Estimated by a model fitted to DFT

| compound | space group | system | method | remark | result |
|---|---|---|---|---|---|
| 2H-AlN | - | nearest-neighbour pair of a single Mn atom replacing Al and the V_Al defect | estimated HSE06 | - | binding energy with the Fermi level at mid-gap 0.23 eV |
| HfZrO4 | Pc | sodium atom occupying a zirconium site paired with a zirconium vacancy, an ordered alloy | ML-HSE06 | - | binding energy for all-neutral constituents 1.45 eV |
| hafnon, HfSiO4 | - | P-on-Si substitution as a nearest neighbour of the Mo-on-Si substitution | estimated HSE06 | shallow levels aren't counted | ε(-3/-4) − E_V 6.7 eV |
| crystalline InGaZnO4, with Ga and Zn ordered in rows | - | Ta on Zn's site next to Y on In's site | ML-estimated HSE06 | - | stabilization energy of the pair in Ta_Zn(+2) + Y_In(0) → Ta_Zn–Y_In(+2) 0.14 eV |
| zinc-blende GaP | - | complex of interstitial F and the C-on-P substitution at nearest-neighbour separation | ML-predicted HSE06 | shallow levels aren't counted | energy of the 0/-2 transition above the valence band top 1.11 eV |
| alpha-Al2O3 | R-3c | substitutional P on the O sublattice next to S on the O site | surrogate HSE06 | shallow levels aren't counted | +1/0 ionization level above the VBM 3.46 eV |
| β-Si3N4 | - | P-on-Si substitution immediately neighbouring a single In atom replacing Si | ML-HSE06 | - | binding energy of the neutral pair 5.09 eV |
| 3C-SiC | - | substitutional Au on the C sublattice paired with N substituting for C | ML-HSE06 | shallow levels aren't counted | transition level above valence band (0/-1) 1.61 eV |
| orthorhombic Si2N2O | - | C atom occupying a N site next to substitutional Cu on the Si sublattice | surrogate HSE06 | - | binding energy (positive if they attract) (C_N(-1) + Cu_Si(-2) → C_N–Cu_Si(-3)) -0.81 eV |
| h-BN | P63/mmc | Sn occupying one B site directly beside one Ga atom in place of a host B atom | ML-HSE06 | shallow levels aren't counted | CBM-referenced depth of ε(-1/-2) 0.07 eV |
| monoclinic ZrO2 | - | W on Zr's site next to interstitial N | ML-predicted HSE06 | shallow levels aren't counted | position of the +5/+4 level above the VBM 0.76 eV |
| quartz-type GeO2 | - | Se replacing an O atom next to an extra, interstitial F atom | ML-predicted HSE06 | - | complex binding energy with E_F at mid-gap 0.55 eV |